Crystal	Space group	Theory	Remark	ω_max(Γ) [cm^-1]
Ba2 Hf3 O8	P21/c	ML-r²SCAN0	without LO-TO splitting	776
Fr1 O12 Sm1 V4	C2/c	ML-DFT (r2SCAN)	without LO-TO splitting	1023
CaLaScLuO6	Pc	ML-r²SCAN+U	without LO-TO splitting	636
Bi1 Dy1 Se1	Pnma	ML-DFT (r2SCAN)	without LO-TO splitting	168
Co2F5·2H2O	C2/c	ML-r²SCAN+U	without LO-TO splitting	3775
Y2NbFeSi2	P-4m2	ML-DFT (r2SCAN)	without LO-TO splitting	337
YOF	R-3m	ML-DFT (r2SCAN)	without LO-TO splitting	507
Nd2 O4 Sr1	Fd-3m	ML-DFT (r2SCAN)	without LO-TO splitting	520